ML estimates (not first-principles results):

Fe₂Al₂Si₃ (space group P1̄) by ML-DFT (r2SCAN) → predicted E_gap 0.00 eV
ScZnAl (space group P6₃/mmc) by ML-DFT (r2SCAN) → plasma frequency ωp 4.81 eV
AlP₀.₈₇₅As₀.₁₂₅/In₀.₁₈₇₅Al₀.₇₅Ga₀.₀₆₂₅As heterostructure on GaSb(001) by ML-HSE06 + SOC (remark: this method failed a lab check) → CBO (In₀.₁₈₇₅Al₀.₇₅Ga₀.₀₆₂₅As relative to AlAs₀.₁₂₅P₀.₈₇₅) 0.40 eV
silver niobate/LaLu₀.₂₅Sc₀.₇₅O₃ heterostructure on Ba₀.₅Ca₀.₅TiO₃(001) by an ML model of a dielectric-dependent hybrid + SOC (remark: this method failed a lab check) → VBO (AgNbO₃ relative to LaSc₀.₇₅Lu₀.₂₅O₃) 0.46 eV
NaReSe₂S₂ (space group P4̄3m) by ML-hybrid DFT (HSE06) → predicted E_gap 2.11 eV
Sr₂La₆Si₄Sn₃ (space group P4/mbm) by ML-DFT (r2SCAN) → plasma frequency ωp 1.42 eV
CuHgBeAlTe4 (space group R3) by ML-DFT (r2SCAN) → bulk modulus 51.7 GPa
TlSc₄Se₃ (101̄0) surface (space group P6₃/mmc) by ML-DFT (r2SCAN) → γ_surf 0.78 J/m^2
LiMg₁₄In₈Bi₇N₂₉ (space group P1̄) by ML-DFT (r2SCAN) → electronic contribution to the dielectric constant 7.94
Pm-3m LaSn3(110) on Im-3 IrAs3(100) by ML-r2SCAN+rVV10 with HSE06 band edges (remark: this method failed a lab check) → Ec − EF at the interface 1.00 eV
Lu4Al3Si9 (space group R3) by ML-DFT-PBEsol → shear modulus μ 49.0 GPa
Rb₃B₆O₁₀Br (space group R3m) by ML-DFT (r2SCAN) (remark: without LO-TO splitting) → highest phonon wavenumber at q = 0 (without LO–TO splitting) 1445 cm⁻¹
CaIrGaO₄ (space group Pnma), carriers: electrons by ML-HSE06 with spin-orbit coupling where it matters → electron effective mass 0.50 m₀
Zn₃CoTe₄ (100) surface (space group P4̄m2) by ML-DFT (r2SCAN) → γ_surf 0.38 J/m^2
Y₄Al₃Si (space group Imm2) by ML-DFT (r2SCAN) → electrical resistivity at 300 K 62 μΩ·cm
amorphous Si₀.₆₇Al₀.₁₉Y₀.₁₄O₁.₈₄ by an ML model of a learned potential → density ρ 2.68 g/cm^3